MgNPSi (Cc, monoclinic) by ML-DFT-r2SCAN -> B_0 116 GPa
BL TaTe4Br by ML-r2SCAN+rVV10 (remark: this method failed a lab check) -> ideal work of separation 0.300 J m⁻²
BeMg4S5 (P3m1, trigonal) by ML-r2SCAN, quasi-harmonic to first order -> r2SCAN-calculated average linear thermal expansivity at T = 300 K 6.1 ppm/°C
NbSe2/1L-BiOI junction by ML-r2SCAN+rVV10 with HSE06 band edges (remark: this method failed a lab check) -> n-type Schottky barrier height 0.89 eV
CoSi(100) (P2_13) on a La3TaO7(110) (Cmcm) substrate by ML-r2SCAN+rVV10 (remark: this method failed a lab check) -> work of separation W_sep 1.24 J m⁻²
PrSn3 (Pm-3m) by ML-DFT-r2SCAN -> electrical resistivity at 300 K 25.2 μΩ-cm
B3InN3Sb2ScTe6 (P3, trigonal) by ML-DFT-r2SCAN -> electronic contribution to the dielectric constant 10.9
Ru5Si4W (103) (P4/mmm, tetragonal) by ML-DFT-r2SCAN -> γ_surf 2.26 J m⁻²
In(001)/1L-PtTe2 junction by ML-r2SCAN+rVV10 with HSE06 band edges (remark: this method failed a lab check) -> n-type Schottky barrier height 0.67 eV
Hf3TaY4 (Pm-3m, cubic) by ML-r2SCAN, from the Fermi surface -> directionally averaged Drude plasma energy 3.87 eV
Si0.53Al0.47O1.03N0.49 glass by ML-r2SCAN+rVV10 (remark: a learned potential made the glass) -> mass density 2.88 g/cc
HfN(100)/1L-WSSe (S side down) junction by ML-r2SCAN+rVV10 -> W_ad (unrelaxed) 1.42 J m⁻²